formula  symmetry  method  remark  result
non-crystalline Te₃₇As₂₅Sb₂₃Si₈Se₇  -  an ML model of a learned potential  -  mass density ρm 5.28 g/cm^3
orthorhombic BaMg₂MnTe₄  Cmcm  ML-r2SCAN and r2SCAN+rVV10  -  total (electronic + ionic) dielectric constant 17.1
Li5NbO5  C2/m  ML-r2SCANh  without LO-TO splitting  highest Γ-point phonon frequency 796 cm⁻¹
V(110) on a NaF(001) substrate  -  ML-r2SCAN+rVV10 with HSE06 band edges  -  Ec − EF at the interface 2.27 eV
amorphous Al75Ta25 oxide  -  ML-r²SCAN  a learned potential made the glass  static relative permittivity εr 10.9
non-crystalline Al₂O₃-Sc₂O₃ (molar ratio 77:23)  -  ML-r²SCAN  a learned potential made the glass  static relative permittivity εr 10.8
VZn on amorphous ZrO2  -  ML-r²SCAN  a learned potential made the glass; this method failed a lab check  effective work function 3.92 eV
K2La(CO3)(PO4)  P21/m  ML-r²SCAN  -  predicted bandgap 5.08 eV
Pd(001) on Ti-ended CaTiO3(010) (orthorhombic perovskite structure)  -  ML-r2SCAN+rVV10  this method failed a lab check  work of interfacial separation per unit area 1.44 J m-2
hexagonal AsIn₂MgP  P6₃mc  ML-G0W0 with spin-orbit coupling  -  predicted bandgap 0.67 eV
PbFCl-type NdOCl(001)/orthorhombic BaTiO₃(100) heterojunction, lattice match 3  -  ML-r2SCAN+rVV10 with HSE06 band edges  4f levels left out  ΔEv (NdOCl relative to BaTiO₃) -1.42 eV
NaTa0.25Sb0.75O3/KNbO3 on LSAT(001)  -  an ML model of a dielectric-dependent hybrid+SOC  this method failed a lab check  ΔEv (NaTa₀.₂₅Sb₀.₇₅O₃ relative to KNbO₃) -0.73 eV